These calculated values have been blurred a little, so none is exact.

In the case of Ni alloyed with Sr (T = 700 K), the segregation energy at the deepest site from approximate r2SCAN meta-GGA is about -2.39 eV.
The approximate r2SCAN meta-GGA data give the segregation energy at the deepest site for Al alloyed with Ta (T = 650 K) as about -0.7 eV.
When Ti alloyed with Tc (T = 850 K) is treated with approximate r2SCAN meta-GGA, the segregation energy at the deepest site is about -1.13 eV.
We report the approximate r2SCAN meta-GGA segregation energy at the deepest site for Al alloyed with Y (T = 600 K) as -1.5 eV.
For a system consisting of C in Co at 750 K, the approximate r2SCAN meta-GGA segregation energy at the deepest site is about -0.95 eV.
Entry for Al alloyed with La (T = 400 K): approximate r2SCAN meta-GGA segregation energy at the deepest site = -2.2 eV.
